Rough figures, taken from calculations and perturbed at random.

The approximate r2SCAN+rVV10 with HSE06 band edges ΔEv (film relative to the substrate) for CsCl (100)/NiO (100) is about -2.8 eV.
The approximate DFT (r2SCAN) result for the ΔEc (GaP relative to Si) of the GaP/Si(001) interface is 0.35 eV.
At the approximate hybrid DFT (HSE06) level, the pair binding energy (positive = bound) for neutral defects for a defect pair of a substitutional hafnium impurity at the indium site and a fluorine interstitial defect (Hf_In–F_i) in c-In2O3 (remark: Hf_In–F_i can rearrange into a lower defect; F_i can rearrange into a lower defect) is 2.4 eV.
If approximate r2SCAN+rVV10 with HSE06 band edges is used for a Mo0.25W0.75Te2/BiOBr van der Waals heterostructure (remark: unreliable, as it has next to no gap; this method failed a lab check: barrier for holes), the resulting ΔEv (bottom layer relative to the top layer) is about -2.62 eV.
We consider diffusion of the W_Hf-V_Hf complex in monoclinic HfO2 (2- charge state) (remark: The r2SCAN search in the smaller supercell gave a path whose top lies 0.2 eV above this path's highest saddle in that same cell), for which the approximate DFT (r2SCAN) migration energy along [0 0 1] is 3.48 eV.
Modelling diffusion of the Sc_Al-V_Al complex in corundum Al2O3 (3- charge state) with approximate hybrid DFT (HSE06), one finds that the E_mig for 3D diffusion is 2.45 eV.
With exchange and correlation described by approximate DFT (r2SCAN), the segregation energy at the most favourable site for the Co(S) alloy at 700 K is -1.72 eV.
We consider MoO3 on ZrSSe (remark: unreliable, as it has next to no gap), for which the approximate r2SCAN+rVV10 with HSE06 band edges ΔEc (top layer relative to the bottom layer) is -0.9 eV.
Here the ΔEv (film relative to the substrate) for Te (10-10)/Ba2CaWO6 (110) is given by approximate r2SCAN+rVV10 with HSE06 band edges as 3.88 eV.
The pair binding energy (positive = bound) for neutral defects obtained with approximate hybrid DFT (HSE06) for Ge on Zr's site next to Si on Zr's site in monoclinic ZrO2 (P21/c) is about 0.7 eV.
